monoclinic AlMgSiN$_{3}$ (space group Cc) / ML-DD-r2SCANH with spin-orbit coupling / predicted band-gap energy 6.6 eV
trigonal Ni$_{4}$Ac$_{8}$Al (10$\bar{1}$0) (space group P321) / ML-RPBE / OOH adsorption energy (RPBE) 1.6 eV
tetragonal CdCs$_{2}$F$_{4}$ (space group I4/mmm) / ML-r²SCAN / static dielectric constant ε$_{0}$ 8
SbCd/HfO$_{2}$ stack / ML-r²SCAN (remark: a learned potential made the glass) / unrelaxed W$_{sep}$ 0.6 J m⁻²